Machine-learning estimates for possibly hypothetical materials

[ML-r²SCAN] HfIn7 [Fm-3m]: imaginary part of the interband dielectric function at 1.25 eV = 49.6
[ML-r²SCAN] SrZnGa3 [Cmcm]: imaginary part of the interband dielectric function at 1.25 eV = 20.0
[ML-r²SCAN] BaNiOSi2 [Ibca]: imaginary part of the interband dielectric function at 1.25 eV = 12.3
[ML-r²SCAN] La2Ag4InGa3 [P-4m2]: imaginary part of the interband dielectric function at 1.25 eV = 19.8